Estimates for ideal, clean interfaces

When chalcopyrite CaGeN2(101)/tetragonal ZnCN2(100) is calculated with surrogate r2SCAN+rVV10, the work of separation is 1.5 J/m². We ran surrogate r2SCAN+rVV10 on Ni(001) on CoSi(110) (FeSi structure) (remark: this method has passed no lab check, and failed one on pairs that react) and found that its work of separation is 4.2 J/m². We ran surrogate r2SCAN+rVV10 on cubic ZrO2(110)/monoclinic ZrS3(001) and found that its work of separation is 0.6 J/m². When cubic Mg2Sn(110)/tetragonal CaMoO4(112) is calculated with surrogate r2SCAN+rVV10, the work of separation is 0.8 J/m². When rutile IrO2(110)/trigonal Ta2C(0001) is calculated with surrogate r2SCAN+rVV10, the work of separation is 5 J/m². When tetragonal HfH2(101)/cubic LaRu2(100) is calculated with surrogate r2SCAN+rVV10, the work of separation is 2.8 J/m². We ran surrogate r2SCAN+rVV10 on tetragonal Ir3Si(110)/monoclinic ZrSe3(101) (remark: this method failed a lab check: work of separation) and found that its work of separation is 2.3 J/m². When L12 NbIr3(111)/tetragonal Ta5Si3(101) is calculated with surrogate r2SCAN+rVV10, the work of separation is 5.1 J/m². When a Pb(111) coating on NiSi(011) (MnP structure) is calculated with surrogate r2SCAN+rVV10 (remark: this method has passed no lab check, and failed one on pairs that react), the work of separation is 1.5 J/m². When L12 ScRh3(100)/tetragonal BaTe3(001) is calculated with surrogate r2SCAN+rVV10 (remark: this method failed a lab check: work of separation), the work of separation is 2.5 J/m². We ran surrogate r2SCAN+rVV10 on WC-type MoP(10-11)/hexagonal MoSe2(0001) (remark: this method failed a lab check: work of separation) and found that its work of separation is 0.9 J/m². When fcc Pd(110)/cubic PbS(100) is calculated with surrogate r2SCAN+rVV10 (remark: this method failed a lab check: work of separation), the work of separation is 2 J/m². We ran surrogate r2SCAN+rVV10 on trigonal PtSe2(0001)/tetragonal Sn(110) and found that its work of separation is 0.5 J/m². We ran surrogate r2SCAN+rVV10 on orthorhombic ZrPtGe(001)/cubic C(111) (remark: this method failed a lab check: work of separation) and found that its work of separation is 4.1 J/m². We ran surrogate r2SCAN+rVV10 on rhombohedral Ni3Se2(11-20)/hexagonal Sr(0001) and found that its work of separation is 2.1 J/m². When cubic Cu3Au(110)/rhombohedral LaCuO2(01-12) is calculated with surrogate r2SCAN+rVV10 (remark: this method failed a lab check: work of separation), the work of separation is 1.3 J/m².